{"formula": "amorphous silicon scandium aluminum magnesium oxide (Si0.37Sc0.37Al0.16Mg0.1O1.635)", "xc": "an ML model of a learned potential", "density ρ [g/cm^3]": 2.98}
{"formula": "Ni3Pt2H", "sg": "R3m", "case": "Pt and H on each other's sites, charge: 0", "xc": "ML-DFT-r2SCAN", "total energy change on exchanging the positions of two nearby atoms [eV]": 0.33}